compound; symmetry; system; theory; remark; result
BaTe; C2/m; H at an interstitial site; an ML model of the study of a defect (r²SCAN+rVV10, against HSE06's band edges); further charges may be stable; E_f(defect) at EF = (EV + EC)/2 for the most favorable chemical potentials 1.79 eV
SrAl2SnS6; C2/c; Sr vacancy, in the growth that favours it most; ML-r²SCAN+rVV10 with HSE06 band edges; further charges may be stable; defect formation energy at mid-gap 1.78 eV
CsTa3O6(SeO3)2; P-3m1; Ca on Cs's site, in the growth that favours it most; ML-r²SCAN with HSE06 band edges; further charges may be stable; defect formation energy at mid-gap 0.97 eV
Pb3Na14Rb2O14; Immm; missing O atom, under the most favorable growth conditions for the defect; ML-r²SCAN with HSE06 band edges; further charges may be stable; defect formation energy at mid-gap 0.74 eV
SrLaInO4; Pca21; Na on Sr's site, in the growth that favours it most; ML-r²SCAN with HSE06 band edges; further charges may be stable; defect formation energy at mid-gap 0.19 eV
Ba3Ca2Si2N6; C2/c; Y on Ca's site, in the growth that favours it most; ML-r²SCAN with HSE06 band edges; further charges may be stable; defect formation energy at mid-gap 0.04 eV
ZnBe4O5; I-4; interstitial H; an ML model of the study of a defect (r²SCAN, against HSE06's band edges); further charges may be stable; E_f(defect) at EF = (EV + EC)/2 for the most favorable chemical potentials 2.45 eV
Mg2BaS3; Cmcm; Au replacing Mg, under the most favorable growth conditions for the defect; ML-r²SCAN with HSE06 band edges; further charges may be stable; defect formation energy at mid-gap 0.72 eV
beta-SiB3; -; H at an interstitial site; an ML model of the study of a defect (r²SCAN, against HSE06's band edges); further charges may be stable; E_f(defect) at EF = (EV + EC)/2 for the most favorable chemical potentials 1.29 eV
Be2Al5Si2As9; C222; Ni on Si's site; an ML model of the study of a defect (r²SCAN, against HSE06's band edges); further charges may be stable; E_f(defect) at EF = (EV + EC)/2 for the most favorable chemical potentials 1.71 eV
SrCaMgP2; Cmc21; interstitial Li; an ML model of the study of a defect (r²SCAN+rVV10, against HSE06's band edges); further charges may be stable; E_f(defect) at EF = (EV + EC)/2 for the most favorable chemical potentials 0.06 eV
BeZn2O3; Cc; Cr replacing Zn, under the most favorable growth conditions for the defect; ML-r²SCAN with HSE06 band edges; further charges may be stable; defect formation energy at mid-gap 0.50 eV